Neural-network predictions for known or invented materials.

SrPd₃Bi₂ [Cmcm, no. 63]; ML-r²SCAN; reflectance (633 nm): 55.6 %
YPtSi₃ [Cmmm, no. 65]; ML-r²SCAN; reflectance (633 nm): 47.9 %
La₂MgPd₂ [P4/mbm, no. 127]; ML-r²SCAN; reflectance (633 nm): 55.1 %
Y₃Mn₅Bi₂Te₉Se₅ [P2/m, no. 10]; ML-r²SCAN; reflectance (633 nm): 36.3 %
Hf₂Pt₉Au [P4/mmm, no. 123]; ML-r²SCAN; reflectance (633 nm): 58.7 %
SrRh2GaGe [P4/nmm]; ML-r²SCAN; reflectance (633 nm): 58.1 %
GaPd₅Ag₄ [P4/mmm, no. 123]; ML-r²SCAN; reflectance (633 nm): 62.0 %
YRuCoB₂ [I4̄m2, no. 119]; ML-r²SCAN; reflectance (633 nm): 45.4 %
ErRh2B2 [I4/mmm]; ML-r²SCAN; reflectance (633 nm): 52.0 %
TaMn₆B₉Te₇Mo [Cmcm, no. 63]; ML-r²SCAN; reflectance (633 nm): 43.9 %
In6Sb2As [P-62m]; ML-r²SCAN; reflectance (633 nm): 73.2 %
YAl₁₂GaPt₂ [P4/mmm, no. 123]; ML-r²SCAN; reflectance (633 nm): 66.7 %
YIn6Bi2 [P4/mmm]; ML-r2SCAN+rVV10; reflectance (633 nm): 75.5 %
Ba₃GaSb [C2/m, no. 12]; ML-r2SCAN+rVV10; reflectance (633 nm): 37.5 %
VTl3 [Pm-3m]; ML-r²SCAN; reflectance (633 nm): 64.1 %
Ti13Rh3 [Amm2]; ML-r²SCAN; reflectance (633 nm): 59.2 %